Surrogate-model predictions

Calculations on the NbAs(103)/Ba3SnO(111) interface with estimated r²SCAN+rVV10 yield a work of separation of 1.67 J/m². Calculations on KBr(001) covered by Pt3Sn(111) with estimated r²SCAN+rVV10 (remark: this method failed a lab check: a work of adhesion's change between two substrates) yield a work of separation of 0.49 J/m². Calculations on the ScSb(100)/Ca3PN(100) interface with estimated r²SCAN+rVV10 (remark: this method failed a lab check: work of separation) yield a work of separation of 1.22 J/m². Calculations on the BaAgP(10-10)/GeS(100) interface with estimated r²SCAN+rVV10 yield a work of separation of 0.6 J/m².